Approximate values: calculated results with some random noise added.

Entry for the orthorhombic CaMnO3(001)/rhombohedral CaCN2(01-12) interface: approximate r2SCAN+rVV10 with HSE06 band edges conduction-band edge of the film above that of the substrate = about -4.69 eV.
For the hexagonal BN(0001)/half-Heusler YPtSb(110) interface, the conduction-band edge of the film above that of the substrate expected from approximate r2SCAN+rVV10 with HSE06 band edges is 0.96 eV.
The value we adopt for the approximate r2SCAN+rVV10 with HSE06 band edges conduction-band edge of the film above that of the substrate of the ferroelectric orthorhombic HfO2(110)/half-Heusler VFeSb(110) interface is about 1.0 eV.
Approximate r2SCAN+rVV10 with HSE06 band edges | the tetragonal SrMoO4(101)/antifluorite Li2O(111) interface | conduction-band edge of the film above that of the substrate | about -3.70 eV
Applied to the cubic ZrO2(110)/orthorhombic MgGeN2(010) interface, approximate r2SCAN+rVV10 with HSE06 band edges gives the conduction-band edge of the film above that of the substrate as -1.0 eV.
In the case of the cubic ZnGa2O4(110)/cubic TiNiSn(110) interface, the conduction-band edge of the film above that of the substrate from approximate r2SCAN+rVV10 with HSE06 band edges is about 1.0 eV.
Note that the approximate r2SCAN+rVV10 with HSE06 band edges conduction-band edge of the film above that of the substrate for Fm-3m MgO(100) on F-43m CdTe(100) is 3.3 eV.
Evaluating the conduction-band edge of the film above that of the substrate for the monoclinic AlNbO4(20-1)/orthorhombic Y3GaO6(110) interface with approximate r2SCAN+rVV10 with HSE06 band edges gives -1.09 eV.
Using approximate r2SCAN+rVV10 with HSE06 band edges, we find that the conduction-band edge of the film above that of the substrate for the cubic SrF2(110)/monoclinic Ga2O3(100) interface is about 2.8 eV.
The short answer is that the approximate r2SCAN+rVV10 with HSE06 band edges conduction-band edge of the film above that of the substrate for Fm-3m CaF2(110) on Pa-3 SrN2O6(110) is 2.4 eV.
At the approximate r2SCAN+rVV10 with HSE06 band edges level, the conduction-band edge of the film above that of the substrate for the kesterite Cu2ZnSnS4(100)/monoclinic Y2MoO6(100) interface is -0.73 eV.
For the hexagonal CdS(10-10)/stannite Ag2ZnSnS4(103) interface, the approximate r2SCAN+rVV10 with HSE06 band edges conduction-band edge of the film above that of the substrate is 0.0 eV.
Approximate r2SCAN+rVV10 with HSE06 band edges puts the conduction-band edge of the film above that of the substrate for the orthorhombic LaGaO3(001)/cubic Dy2O3(110) interface (remark: 4f levels left out) at about -0.4 eV.
For the conduction-band edge of the film above that of the substrate for the monoclinic HfO2(10-1)/cubic AgBr(110) interface, the approximate r2SCAN+rVV10 with HSE06 band edges value is about 1.9 eV.
In the case of the α-Ge3N4(10-10)/tetragonal NdOBr(001) interface (remark: 4f levels left out), the conduction-band edge of the film above that of the substrate from approximate r2SCAN+rVV10 with HSE06 band edges is about 0.13 eV.
The short answer is that the approximate r2SCAN+rVV10 with HSE06 band edges conduction-band edge of the film above that of the substrate for F-43m CdSe(110) on Cmc21 Mg2PN3(100) is about -3.62 eV.
The approximate r2SCAN+rVV10 with HSE06 band edges result for the conduction-band edge of the film above that of the substrate of the tetragonal LuVO4(100)/trigonal La2O3(01-11) interface is -2.65 eV.
What does approximate r2SCAN+rVV10 with HSE06 band edges give for the conduction-band edge of the film above that of the substrate of the cubic AlP(110)/orthorhombic TlI(001) interface? 0.6 eV.
